According to ML-r²SCAN, Pt2LaCu (Pmm2) has a states at Fermi level of 0.346 per eV per atom. At the ML-r²SCAN+rVV10 shifted to the HSE06 gap level, Sr4SiI4 (C2/m) shows a refractive index at long wavelengths of 2.39. At the ML-r²SCAN level, Ba6Sr2Ir (Immm) shows a log moment slope with log volume of -0.12. At the ML-r²SCAN level, Hf3Nb2Ga3 (P6_3/mcm) shows a vibrational free energy (1000 K) of -401 meV/atom. At the ML-r²SCAN level, Hf10Ga6AsRu18 (P-62m) shows an interband ε2 (1.5 eV) of 19.9. According to ML-r²SCAN, Na3Mn2V4O12 (Pmmn) has a net magnetic moment of 0.002 μB/atom. At the ML-r²SCAN level, LaSiGe (P4/nmm) shows an interband ε2 (1 eV) of 28.7. According to ML-r²SCAN, La7Sn3As2 (Cmmm) has a mean interband ε2 from 800 to 2500 nm of 23.4.